At the ML-r²SCAN level, Zr6InGa (Pm-3) shows a plasma frequency ωp of 3.5 eV.
At the ML-r²SCAN level, orthorhombic Ba4Pd3Pt (Pmm2) shows a plasma frequency ωp of 1.7 eV.
According to ML-r²SCAN, orthorhombic Zr2PtGe (Amm2) has a plasma frequency ωp of 3.8 eV.
At the ML-r²SCAN level, orthorhombic Mg2Sc2GaPt10Au (Pbam) shows a plasma frequency ωp of 3.6 eV.
At the ML-r²SCAN level, monoclinic Hg2Au4Al5 (C2/m) shows a plasma frequency ωp of 5.4 eV.
At the ML-r²SCAN level, orthorhombic BaCa2Al11Fe3Pt2 (Cmmm) shows a plasma frequency ωp of 2.7 eV.
At the ML-r²SCAN level, tetragonal ordered CaCu2As1.5P0.5 (P-4m2) shows a plasma frequency ωp of 4.6 eV.
According to ML-r²SCAN+rVV10, rhombohedral NbRuTe (R-3m) has a plasma frequency ωp of 2.5 eV.
At the ML-r²SCAN level, orthorhombic IrV2O6 (Cmmm) shows a plasma frequency ωp of 2.2 eV.
According to ML-r²SCAN, tetragonal Hf8Sc16Nb3V9 (I4/m) has a plasma frequency ωp of 1.7 eV.
At the ML-r²SCAN level, hexagonal TcOsB4 (P-6m2) shows a plasma frequency ωp of 4.6 eV.
According to ML-r²SCAN, Zr10Nb3Mo2Rh5 (Pmmn) has a plasma frequency ωp of 3.3 eV.
At the ML-r²SCAN level, W2TeIr (Amm2) shows a plasma frequency ωp of 3.6 eV.
According to ML-r²SCAN, WFe3Ge2 (Pnma) has a plasma frequency ωp of 2.1 eV.
At the ML-r²SCAN level, Fe3Pt4Al (Pmmm) shows a plasma frequency ωp of 5.1 eV.
At the ML-r²SCAN+rVV10 level, monoclinic Ta2Tl2BiTe8 (Cm) shows a plasma frequency ωp of 1.5 eV.
According to ML-r²SCAN, rhombohedral Ti5C2N (R-3m) has a plasma frequency ωp of 2.9 eV.
According to ML-r²SCAN, Mn4Al2V13Zn3Bi2 (Pm) has a plasma frequency ωp of 1.7 eV.
According to ML-r²SCAN, cubic LaYPtAg (F-43m) has a plasma frequency ωp of 4.8 eV.
According to ML-r²SCAN, La3NiIn3 (C2/m) has a plasma frequency ωp of 2.1 eV.
At the ML-r²SCAN level, orthorhombic Pr2AgSi3 (Imm2) shows a plasma frequency ωp of 3.4 eV.
At the ML-r²SCAN level, monoclinic Y2Ga2Cu3 (C2/c) shows a plasma frequency ωp of 3.4 eV.
At the ML-r²SCAN level, trigonal Y3AlV4Ga3Ag2 (P-3m1) shows a plasma frequency ωp of 1.8 eV.
At the ML-r²SCAN level, Si6AuGe (Pm-3) shows a plasma frequency ωp of 3.5 eV.